| Crystal | Space group | Case | Theory | Remark | Result |
|---|---|---|---|---|---|
| AuSn in contact with BP(001) | - | - | ML-r2SCAN with HSE06 band edges | this method failed a lab check | n-type Schottky barrier height 1.11 eV |
| Ge | I41/amd | dilute Ta solute | ML-r²SCAN | - | solution energy E_sol (elemental solute reference) 1.38 eV |
| Pd9Si2 | Pnma | - | ML-GGA-PBEsol | - | ΔE_f -0.48 eV/atom |
| amorphous (Al2O3)0.96(Sc2O3)0.04 | - | - | ML-r2SCAN+rVV10 | a learned potential made the glass | Young's modulus (Y) 161 GPa |
| Mo2C | P-31m | - | ML-PBEsol + SOC | - | electrical resistivity at 300 K 46.1 μΩ-cm |
| KBa3Ra2Mg2Zn2 | P-4m2 | - | ML-r²SCAN | - | electrical resistivity at 300 K 74 μΩ-cm |
| CsBSe3 | P21/c | point defect H_i | an ML model of the study of a defect (r2SCAN+rVV10, against HSE06's band edges, with one trapped carrier's self-interaction removed) | further charges may be stable | ΔH_f of the defect at E_F = E_VBM + E_g/2 in its most favorable growth limit 1.08 eV |
| fcc Al | - | dilute Ba impurity | ML-r²SCAN | - | solution energy E_sol (elemental solute reference) 3.25 eV |